{"compound": "SrSnBi2AuS6", "space_group": "P-1", "system": "at T = 300 K", "method": "ML-r2SCAN", "κ_lat without phonon-isotope scattering [W/m-K]": 0.65}